Estimated by a model fitted to DFT

ML-estimated HSE06 gives a complex of the Fe interstitial and an extra Si atom between lattice sites at nearest-neighbour separation in silicon (remark: shallow levels aren't counted) a (+2/+1) level measured from the valence band maximum of 0.15 eV.
ML-predicted HSE06 predicts that a nearest-neighbor pair of a N_C substitution and substitutional Cr on the C sublattice in 3C-SiC in F-43m (remark: shallow levels aren't counted) has a thermodynamic charge transition level (+3/+2) from the valence band of 0.58 eV.
ML-estimated HSE06 gives the C_Ga-Zr_Ga pair in wurtzite GaN (remark: shallow levels aren't counted) a +2/+1 charge-state transition energy above the VBM of 2.67 eV.
estimated HSE06 predicts that the Te_As-K_i complex in zinc-blende GaAs (remark: shallow levels aren't counted) has a thermodynamic +2/0 level above the valence band of 1.29 eV.
ML-estimated HSE06 predicts that a C substitutional on B neighboring a vanadium interstitial in h-BN (remark: shallow levels aren't counted) has a transition level above valence band (+2/+1) of 1.68 eV.
surrogate HSE06 gives a nearest-neighbor pair of substitutional niobium on the gallium sublattice and carbon substituting for gallium in zinc-blende GaP in F-43m (remark: shallow levels aren't counted) a thermodynamic charge transition level (+1/0) from the valence band of 1.44 eV.
surrogate DFT-HSE06 predicts that silicon substituting for oxygen neighboring interstitial vanadium in tetragonal tin(II) oxide (remark: shallow levels aren't counted) has a transition level above valence band (+2/+1) of 0.5 eV.
ML-estimated HSE06 gives a nearest-neighbor pair of Ti replacing an Al atom and Sr on the Al site in wurtzite AlN in P63mc (remark: shallow levels aren't counted) a ε(-1/-2) − E_V of 5.5 eV.
estimated DFT-HSE06 predicts that Cl on F's site next to interstitial vanadium (V, which isn't a vacancy) in CaF2 in Fm-3m (remark: shallow levels aren't counted) has a (3+/2+) defect level above the top of the valence band of 1.01 eV.
ML-predicted HSE06 gives Lu in place of one Hf atom paired with Ni at a Hf site in HfO2 in Pca21 (remark: shallow levels aren't counted) a transition level above valence band (0/-1) of 1.08 eV.
estimated HSE06 gives a Te-for-O substitution adjacent to an interstitial vanadium atom in α-Al2O3 in R-3c, No. 167 (remark: shallow levels aren't counted) a trap level Et − Ev (+3/+2) of 2.43 eV.
estimated HSE06 gives Hf at a site normally held by Zr in the first coordination shell of an extra Cu atom between lattice sites in m-ZrO2 (remark: shallow levels aren't counted) a position of the +1/-1 level above the VBM of 4.58 eV.
ML-HSE06 gives Br on the N sublattice next to one Li atom in place of a host Si atom in beta-Si3N4 in P63/m (remark: shallow levels aren't counted) a transition level for -1/-2 relative to the VBM of 4.47 eV.
surrogate HSE06 predicts that W occupying one Hf site directly beside a single Li interstitial in HfZrO4 in Pc (an ordered alloy) (remark: shallow levels aren't counted) has a ε(+2/+1) referenced to the valence band edge of 3.34 eV.
estimated HSE06 gives In on Si's site next to a vacancy of Si in HfSiO4 in I41/amd (remark: shallow levels aren't counted) a ε(0/-1) above the valence band maximum of 1.41 eV.
ML-predicted HSE06 gives the W_In-Ni_i complex in bixbyite In2O3 (remark: shallow levels aren't counted) a location of ε(+3/+2) above the valence band edge of 2.32 eV.
estimated HSE06 gives the F_S-Cu_i pair in 2H-MoS2 (remark: shallow levels aren't counted) a thermodynamic charge transition level (0/-1) from the valence band of 1.35 eV.
ML-predicted HSE06 gives C substituting for O as a nearest neighbour of the Be_Sr substitutional defect in tetragonal SrTiO3 in I4/mcm (remark: shallow levels aren't counted) a +6/+4 ionization level above the VBM of 1.78 eV.
ML-estimated HSE06 predicts that the Ta_Ga-W_In complex in In0.5Ga0.5As, with In and Ga in alternate (001) planes (the real alloy is mostly random) (remark: shallow levels aren't counted) has an energy of the +2/+1 transition above the valence band top of 0.38 eV.
ML-HSE06 predicts that a single K interstitial directly beside a single Na atom replacing Si in α-quartz SiO2 (remark: shallow levels aren't counted) has a transition level above valence band (-1/-2) of 3.81 eV.
surrogate HSE06 gives interstitial C next to interstitial H in bixbyite Y2O3 (remark: shallow levels aren't counted) a thermodynamic charge transition level (+5/+3) from the valence band of 1.69 eV.
surrogate HSE06 gives Mg on Zr's site next to Sb on Si's site in zircon, ZrSiO4 (remark: shallow levels aren't counted) a -1/-3 charge-state transition energy above the VBM of 5.36 eV.
surrogate HSE06 gives one P atom in place of a host Ga atom in the first coordination shell of one N atom in place of a host O atom in β-Ga2O3 (remark: shallow levels aren't counted) a ε(+2/+1) − E_V of 1.05 eV.
ML-estimated HSE06 predicts that the 1NN complex of Ti on the Zn sublattice with one H atom in an interstitial position in InGaZnO4 in P2/m (an ordered alloy) (remark: shallow levels aren't counted) has a +3/+1 ionization level above the VBM of 2.96 eV.